Crystal & Symmetry & Case & Theory & Remark & Result \\
\hline
TiIr/SiGe(001) & - & - & ML-r2SCAN with HSE06 band edges & this method failed a lab check & n-type SBH 0.57 eV \\
SiGe2Ir6W3 & P42/nbc & - & ML-DFT (r2SCAN) & - & shear modulus 146 GPa \\
C16H15FN2O4(001) & P-1 & from the bulk band edges & ML-hybrid DFT (HSE06) & - & VBM depth below vacuum 6.01 eV \\
CsKGe3Rh2(110) & Cc & - & ML-r2SCAN+rVV10 & - & E_surf 0.48 J m⁻² \\
Zr3SiO8 & C2/m & temperature: 300 & ML-DFT (r2SCAN) & - & Tr(κ_L)/3 of the isotopically pure material at 300 K (BTE, r2SCAN functional) 5.1 W/(m·K) \\
crystalline Mo3NbN4 on amorphous HfSiO4 with 4.5 O/nm² between them & - & - & ML-DFT (r2SCAN) & a learned potential made the glass & unrelaxed W_sep 2.39 J m⁻² \\
melt-quenched amorphous SiAlTiOxNy (Si:Al:Ti = 80:15:5, O:N = 61:39) & - & - & ML-DFT (r2SCAN) & a learned potential made the glass & estimated bandgap with tail states 2.23 eV \\
Ca on GaN(0001) & - & - & ML-r2SCAN with HSE06 band edges & this method failed a lab check & n-type SBH 0.73 eV \\
RbKSnS3 & C2/m & - & ML-GW (G₀W₀@r2SCAN) & - & estimated VBM–CBM gap 4.33 eV \\
monolayer arsenene on Nb(100) & - & - & ML-r2SCAN+rVV10 & - & unrelaxed work of adhesion 5.49 J m⁻² \\
molybdenum disilicide-structured MoSi2(101)–Ti(0001) interface & - & - & ML-r2SCAN+rVV10 & this method failed a lab check & work of interfacial separation per unit area 4.67 J m⁻² \\
Ta8Ge4Ir15Rh5 & P4/mmm & - & ML-DFT (r2SCAN) & - & estimated VBM–CBM gap 0.00 eV \\
Cs2Be2CdSnSb4 & P4_2/mcm & - & ML-hybrid DFT (HSE06) & - & estimated VBM–CBM gap 0.09 eV \\
chalcopyrite AgAlTe2(110) on an orthorhombic BaI2(001) substrate & - & - & ML-r2SCAN+rVV10 with HSE06 band edges & - & valence band step from BaI2 to AgAlTe2 1.18 eV \\
amorphous As25Si10Ge3Se62 & - & - & ML-r2SCAN+D3 & a learned potential made the glass & estimated gap without tail states 1.89 eV \\
amorphous Ta0.7Si0.3O2.35 on 4H-SiC & - & - & ML-r2SCAN with hybrid band edges & a learned potential made the glass; this method failed a lab check & conduction band offset (CBO, Ta0.7Si0.3O2.35 relative to 4H-SiC) 0.63 eV \\
Mn2FeNiAl4 & C2/m & - & ML-DFT (r2SCAN) & - & shear modulus 75 GPa \\
Ag(111)–1L arsenene interface & - & - & ML-r2SCAN+rVV10 with HSE06 band edges & this method failed a lab check & n-type SBH 0.52 eV \\
ZrTe2–1L phosphorene interface & - & - & ML-r2SCAN+rVV10 with HSE06 band edges & this method failed a lab check & n-type SBH 1.08 eV \\
Fr2K2V2O7 & C2/m & - & ML-DFT (r2SCAN) & - & m_h 8.8 m_0 \\
CrZr2S4 & C2/m & - & ML-DFT (r2SCAN) & - & shear modulus 46.6 GPa \\
YFeGe & P-6m2 & iron–germanium anti-site defect pair, charge: 0 & ML-DFT (r2SCAN) & - & formation energy of a pair of neighbouring anti-site defects 1.55 eV \\
RbNbSe3 & P2_12_12_1 & - & ML-DFT (r2SCAN) & - & direction-averaged coefficient of linear thermal expansion (CLTE) at 300 K 23.6 ×10⁻⁶ K⁻¹ \\
SnWO2 & P2/c & - & ML-r2SCAN+U & - & shear modulus 36.2 GPa \\